Machine-learning estimates, not calculations

Task: estimate the estimated r²SCAN+rVV10 result for cubic TiC (100) grown on orthorhombic CaSO4 (010) (remark: this method failed a lab check: work of separation).
Answer: work of separation 0.62 J m⁻²

Q: What does estimated r²SCAN+rVV10 give for R-3m CuAlO2(01-12) on Fd-3m Ge(110)?
A: The work of separation is 0.69 J m⁻².

Task: estimate the estimated r²SCAN+rVV10 result for orthorhombic BaGeO3 (001) grown on orthorhombic InGaN2 (110) [wurtzite (10-10)].
Answer: work of separation 1.47 J m⁻²

Task: estimate the estimated r²SCAN+rVV10 result for cubic Ir (100) grown on hexagonal NiAs (10-10).
Answer: work of separation 3.42 J m⁻²

Q: What does estimated r²SCAN+rVV10 give for cubic Ag (100) grown on cubic VTc (110)?
A: The work of separation is 3.04 J m⁻².

Task: estimate the estimated r²SCAN+rVV10 result for P63/mmc Ru(10-10) on Cmmm Nb5B6(010).
Answer: work of separation 5.55 J m⁻²

Task: estimate the estimated r²SCAN+rVV10 result for Fm-3m ThN(100) on Pm-3m TmIn3(100).
Answer: work of separation 1.84 J m⁻²

Task: estimate the estimated r²SCAN+rVV10 result for cubic InSb (110) grown on tetragonal ScVO4 (101).
Answer: work of separation 0.45 J m⁻²

Task: estimate the estimated r²SCAN+rVV10 result for P63/mmc Zr2InN(0001) on I4/mmm In(101).
Answer: work of separation 3.24 J m⁻²

Task: estimate the estimated r²SCAN+rVV10 result for orthorhombic AuSn4 (001) grown on tetragonal Sr4As2O (001) (remark: this method failed a lab check: work of separation).
Answer: work of separation 1.03 J m⁻²

Q: What does estimated r²SCAN+rVV10 give for monoclinic TaSe3 (10-1) grown on trigonal TiS2 (0001) (remark: this method failed a lab check: work of separation)?
A: The work of separation is 0.26 J m⁻².

Q: What does estimated r²SCAN+rVV10 give for Pm-3m NiAl(110) on R-3 CaSnO3(01-12) (remark: this method failed a lab check: work of separation)?
A: The work of separation is 1.37 J m⁻².

Q: What does estimated r²SCAN+rVV10 give for tetragonal Cu2ZnGeTe4 (100) grown on cubic CdS (110)?
A: The work of separation is 0.46 J m⁻².

Task: estimate the estimated r²SCAN+rVV10 result for rhombohedral CaMgC2O6 (10-11) grown on trigonal GaPO4 (10-10).
Answer: work of separation 1.23 J m⁻²

Q: What does estimated r²SCAN+rVV10 give for orthorhombic InSbS3 (001) grown on tetragonal SnO2 (101)?
A: The work of separation is 0.67 J m⁻².

Q: What does estimated r²SCAN+rVV10 give for P6/mmm BaAg5(10-10) on P4/nmm PbClF(001) (remark: this method failed a lab check: work of separation)?
A: The work of separation is 0.86 J m⁻².